Estimates, from a fitted model

Specification: ML-estimated highest phonon frequency of CoBrO3, 810 cm⁻¹
Specification: ML-estimated highest phonon frequency of B1 Gd3 Mo1 O9, 1200 cm⁻¹